At the ML model of a dielectric-dependent hybrid+SOC level, the junction between Sr0.5Pb0.5Sn0.75Ti0.25O3 and SrSnxTi1−xO3 (x = 0.25), strained to KNbO3 (001) (remark: this method failed a lab check) shows a hole barrier from the first layer into the second layer of 0.65 eV.